Estimated by a model fitted to DFT

compound & method & work of separation [J/m²] \\
\hline
I-43d Y2C3(100) on P63/mmc Be(0001) & surrogate r²SCAN+rVV10 & 2.1 \\
C2/c Ta6S(001) on I4/mcm Nb5Si3(101) & surrogate r²SCAN+rVV10 & 4.8 \\